Machine-learning estimates, not calculations

tetragonal strontium titanium trioxide, defect pair of a substitutional B impurity at the Ti site and a substitutional Sb impurity at the Ti site by ML-estimated HSE06 (remark: shallow levels aren't counted) → trap level E$_{t}$ − E$_{v}$ (0/1-) 3.35 eV
Al2O3 [C2/m], Re migration by the vacancy mechanism, θ-phase, on Al's site, paired with a vacancy of Al, charge -3 by ML-r2SCAN → migration barrier 2.81 eV
monoclinic HfO2 [P21/c], Sc on Hf's site next to interstitial Na by surrogate HSE06 (remark: shallow levels aren't counted) → trap depth E$_{c}$ − E$_{t}$ (0/1-) 0 eV
monoclinic ZrO2 [P21/c], Ca on Zr's site next to interstitial Cl by ML-estimated HSE06 (remark: shallow levels aren't counted) → trap level E$_{t}$ − E$_{v}$ (1-/2-) 2.84 eV
bixbyite yttrium sesquioxide, migration of the vanadium interstitial, +3 charge state by surrogate HSE06 → migration barrier 1.83 eV
sinoite (disilicon dinitride oxide), defect pair of a substitutional In impurity at the Si site and a substitutional Zn impurity at the Si site by ML-estimated HSE06 (remark: shallow levels aren't counted) → trap level E$_{t}$ − E$_{v}$ (0/1-) 1.06 eV
molybdenite (moly disulfide) [P6$_{3}$/mmc], defect pair of a substitutional Li impurity at the Mo site and Mn at an interstitial site by estimated HSE06 → binding energy E$_{b}$ for (Li$_{\mathrm{Mo}}$–Mn$_{\mathrm{i}}$)$^{1-}$ formed from Li$_{\mathrm{Mo}}^{2-}$ + Mn$_{\mathrm{i}}^{1+}$ (positive if bound) 3.01 eV
zinc monoxide, defect pair of a substitutional Hf impurity at the Zn site and a substitutional Mn impurity at the Zn site by ML-estimated HSE06 → binding energy E$_{b}$ for neutral pair from neutral constituents (positive if bound) 0.2 eV
zinc-blende ZnS, defect pair of a substitutional In impurity at the Zn site and H at an interstitial site by surrogate HSE06 (remark: shallow levels aren't counted) → trap level E$_{t}$ − E$_{v}$ (2+/0) 1.55 eV
cubic scandium sesquioxide [Ia$\bar{3}$], defect pair of a substitutional N impurity at the O site and a substitutional S impurity at the O site by estimated HSE06 → binding energy E$_{b}$ for (N$_{\mathrm{O}}$–S$_{\mathrm{O}}$)$^{1-}$ formed from N$_{\mathrm{O}}^{1-}$ + S$_{\mathrm{O}}^{0}$ (positive if bound) 0.08 eV
rock-salt titanium(IV) carbide, migration of the Ru$_{\mathrm{Ti}}$–V$_{\mathrm{Ti}}$ pair by estimated r2SCAN → migration barrier 5.08 eV
β-Ga2O3 [C2/m], W on Ga's site next to interstitial Li by ML-predicted HSE06 → binding energy E$_{b}$ for (W$_{\mathrm{Ga}}$–Li$_{\mathrm{i}}$)$^{3+}$ formed from W$_{\mathrm{Ga}}^{2+}$ + Li$_{\mathrm{i}}^{1+}$ (positive if bound) -0.7 eV
elemental silicon, defect pair of a single vacancy and Be at an interstitial site by ML-HSE06 (remark: shallow levels aren't counted) → trap level E$_{t}$ − E$_{v}$ (0/1-) 0.94 eV
zinc-blende boron nitride, defect pair of a substitutional Mg impurity at the B site and a substitutional Ta impurity at the B site by ML-estimated HSE06 → binding energy E$_{b}$ for (Mg$_{\mathrm{B}}$–Ta$_{\mathrm{B}}$)$^{1-}$ formed from Mg$_{\mathrm{B}}^{1-}$ + Ta$_{\mathrm{B}}^{0}$ (positive if bound) 0.56 eV
gallium(III) antimonide, defect pair of the Ga vacancy and C at an interstitial site by estimated HSE06 (remark: shallow levels aren't counted) → trap level E$_{t}$ − E$_{v}$ (1+/1-) 0.21 eV
2H-tungsten(IV) selenide, defect pair of a substitutional La impurity at the W site and H at an interstitial site by ML-estimated HSE06 (remark: shallow levels aren't counted) → trap depth E$_{c}$ − E$_{t}$ (0/1-) 0.79 eV